Surrogate-model predictions

At the surrogate r2SCAN+rVV10 level, Sr4As2O(001) (I4/mmm) with a Sc3InN(110) (Pm-3m) overlayer (remark: this method failed a lab check: work of separation) shows a W_sep of 1.34 J/m².
According to surrogate r2SCAN+rVV10, ZrSe3(001) (P21/m) with a ScAs(100) (Fm-3m) overlayer (remark: this method failed a lab check: work of separation) has a W_sep of 0.36 J/m².
According to surrogate r2SCAN+rVV10, K2S(111) (Fm-3m) with a Cd(10-11) (P63/mmc) overlayer (remark: this method failed a lab check: work of separation) has a W_sep of 0.46 J/m².
At the surrogate r2SCAN+rVV10 level, ZrS(001) (P4/nmm) with a HfMo2(110) (Fd-3m) overlayer shows a W_sep of 2.3 J/m².
At the surrogate r2SCAN+rVV10 level, Ti2O(10-10) (P-3m1) with a ScAl3(111) (Pm-3m) overlayer shows a W_sep of 3.82 J/m².
At the surrogate r2SCAN+rVV10 level, Fm-3m VN(100) on P63/mmc Be(0001) shows a W_sep of 1.58 J/m².
At the surrogate r2SCAN+rVV10 level, ZrO2(110) (Fm-3m) with an Ag(111) (Fm-3m) overlayer (remark: this method failed a lab check: work of separation) shows a W_sep of 0.87 J/m².
At the surrogate r2SCAN+rVV10 level, YbIn(111) (Pm-3m) with a Gd2BiO2(001) (I4/mmm) overlayer shows a W_sep of 1.65 J/m².